Machine-learning estimates, not calculations

Crystal & Functional & Remark & Result \\
\hline
Sn(110) [I4$_{1}$/amd] grown on Cu(111) [Fm$\bar{3}$m] & estimated r2SCAN+rVV10 & - & ideal work of separation (W$_{sep}$) 2.07 J/m² \\
Y$_{5}$Ge$_{3}$(10$\bar{1}$0) [P6$_{3}$/mcm] grown on SrZrO$_{3}$(100) [Pm$\bar{3}$m] & estimated r2SCAN+rVV10 & this method failed a lab check: work of separation & ideal work of separation (W$_{sep}$) 1.84 J/m² \\
Fd-3m YNi2(111) on R-3m Bi2Te3(0001) & estimated r2SCAN+rVV10 & this method failed a lab check: work of separation & ideal work of separation (W$_{sep}$) 1.86 J/m² \\
HfS$_{2}$(0001) [P$\bar{3}$m1] grown on SnSe(010) [Cmcm] & estimated r2SCAN+rVV10 & - & ideal work of separation (W$_{sep}$) 0.4 J/m² \\
P4/mbm Mo3B2(201) on P-6m2 WC(10-10) & estimated r2SCAN+rVV10 & - & ideal work of separation (W$_{sep}$) 4.84 J/m² \\
Pb(001)–BaWO$_{4}$(101) (scheelite type) interface & estimated r2SCAN+rVV10 & this method failed a lab check: a work of adhesion's change between two substrates & separation work 0.33 J/m² \\
Pt(111)–Si-terminated Mo$_{3}$Si(110) (A15 type) interface & estimated r2SCAN+rVV10 & this method has passed no lab check, and failed one on pairs that react & separation work 4.63 J/m² \\
Nb4N5(001)/Cs2PtCl6(100) junction & estimated r2SCAN+rVV10 & this method failed a lab check: work of separation & ideal work of separation (W$_{sep}$) 0.52 J/m² \\